Estimates, from a fitted model

ML-estimated formation enthalpy [eV atom⁻¹]:
Na5N4 = -0.11
CsH2F3 (P212121, #19) = -2.18
Li2FeAl intermetallic = -0.09
I2O7 (C2/c, #15) = -0.15
Rb4Na2TbPr2Br15 = -2.12
copper diiodide (CuI2) = -0.23
CaScSiSe4F (C2/c, #15) = -1.85
NiN6 (nickel nitride) = 0.61
CuMo3W4O16 (copper molybdenum tungsten oxide) = -2.01
KBrO2H2 = -1.05
CeAl4 = -0.39
Cr2Si2Y = -0.52
CuH6SeO7 = -0.96
Dy2Cd17 = -0.19
ytterbium(III) hydride (YbH3) = -0.51
K2SO3 (P21/c) = -1.95
Ce3SiNi3Pb = -0.60
NaH2BO3 = -1.90
CaTe6O13 = -1.37
NaH2BrO = -1.36
Sm1.99Eu0.01O3 = -3.78
Re3P7 = -0.47
magnesium metaphosphate (MgP2O6) (Pmn21, #31) = -2.70
SrZn(CO3)2 = -2.11
K3ScCl6 (potassium scandium chloride) = -2.35
Cu8SnO6 = -0.79
Ba3Ti5O15 = -3.30
ZnH6SO7 = -1.32
K3Tl2F5 (potassium thallium fluoride) = -2.40
TiMnGe (titanium manganese germanide) = -0.56
Ag2Bi3 intermetallic = 0.03
BrH4Al(CdO4)2 = -1.30